Fe(110) on YAlO3(001) (orthorhombic perovskite structure) by ML-r2SCAN+rVV10 with HSE06 band edges => electron barrier height 3.18 eV
BeAl2O4(100) (olivine type)–Ta(110) interface by ML-r2SCAN+rVV10 with HSE06 band edges => electron barrier height 4.34 eV
CaZrO3(001) (orthorhombic perovskite type)–CuPd(110) interface by ML-r2SCAN+rVV10 with HSE06 band edges => electron barrier height 2.34 eV
ZrO2(110) (polar orthorhombic hafnia structure)–Os(0001) interface by ML-r2SCAN+rVV10 with HSE06 band edges => electron barrier height 2.41 eV
CaF2(110) (fluorite type)–Ce(111) interface by ML-r2SCAN+rVV10 with HSE06 band edges => electron barrier height 2.42 eV
Nb2O5(110) (B-type pentoxide type)–Ag(111) interface by ML-r2SCAN+rVV10 with HSE06 band edges => electron barrier height 1.27 eV
SiO2(100) (rutile structure)–NiAl(110) interface by ML-r2SCAN+rVV10 with HSE06 band edges => electron barrier height 2.63 eV
NaF(001) (rock salt type)–CuAu(101) interface by ML-r2SCAN+rVV10 with HSE06 band edges => electron barrier height 4.44 eV